monoclinic Ir4Si5 (100)/monoclinic BiSe2 (10-1) interface
functional: ML-r2SCAN+rVV10 with HSE06 band edges
remark: this method failed a lab check
n-type Schottky barrier height: 0.47 eV

fcc Pt (111)/chalcopyrite AgGaTe2 (110) interface
functional: ML-r2SCAN+rVV10 with HSE06 band edges
remark: this method failed a lab check
n-type Schottky barrier height: 0.34 eV

P63/mmc Mg(0001) on I4/mmm Ba2ZrO4(001)
functional: ML-r2SCAN+rVV10 with HSE06 band edges
remark: this method failed a lab check
n-type Schottky barrier height: 0.71 eV

1T-PdTe2 (0001)/trigonal La2O3 (0001) interface
functional: ML-r2SCAN+rVV10 with HSE06 band edges
remark: this method failed a lab check
n-type Schottky barrier height: 3.57 eV

MAX-phase Ti2AlN (0001)/rhombohedral KYS2 (0001) interface
functional: ML-r2SCAN+rVV10 with HSE06 band edges
remark: this method failed a lab check
n-type Schottky barrier height: 3.03 eV

B2 YAg (100)/rhombohedral ZnPtF6 (12-32) interface, lattice match 2
functional: ML-r2SCAN+rVV10 with HSE06 band edges
remark: this method failed a lab check
n-type Schottky barrier height: 0.87 eV

hexagonal Dy (10-10)/L-Mg2NF (100) interface, lattice match 3
functional: ML-r2SCAN+rVV10 with HSE06 band edges
remark: this method failed a lab check; 4f levels left out
n-type Schottky barrier height: 0.85 eV

rock-salt NdSb (100)/InSe (0001) [P-6m2] interface
functional: ML-r2SCAN+rVV10 with HSE06 band edges
remark: this method failed a lab check; 4f levels left out
n-type Schottky barrier height: -0.26 eV

Fm-3m TiN(100) on R-3c LaAlO3(0001)
functional: ML-r2SCAN+rVV10 with HSE06 band edges
remark: this method failed a lab check
n-type Schottky barrier height: 0.52 eV

cubic TiN (100)/cubic Lu2O3 (110) interface
functional: ML-r2SCAN+rVV10 with HSE06 band edges
remark: this method failed a lab check
n-type Schottky barrier height: 1.49 eV

tetragonal TaO2 (100)/InSe (0001) [P6_3/mmc] interface
functional: ML-r2SCAN+rVV10 with HSE06 band edges
remark: this method failed a lab check
n-type Schottky barrier height: -0.01 eV

pyrite CoS2 (100)/orthorhombic Y3TaO7 (110) interface
functional: ML-r2SCAN+rVV10 with HSE06 band edges
remark: this method failed a lab check
n-type Schottky barrier height: 2.04 eV